According to ML-r²SCAN+rVV10, amorphous Te₀.₈₇Nb₀.₁₃O₂.₀₆₅ (remark: a learned potential made the glass) has an average bond length d_avg of 1.967 Å.
At the ML-r²SCAN+rVV10 level, amorphous Ta₂O₅-B₂O₃-HfO₂ (33.3 mol% B₂O₃ and 24.6 mol% HfO₂, balance Ta₂O₅) (remark: a learned potential made the glass) shows an average bond length d_avg of 1.840 Å.